tetragonal praseodymium oxybromide (001)/cubic zinc selenide (100) by ML-r2SCAN+rVV10 (remark: this method failed a lab check) → work of separation W_sep 0.39 J m⁻²
Cu16NiFe7Ge8S32 (Cm), (001) surface by ML-DFT (r2SCAN) → surface energy 0.52 J m⁻²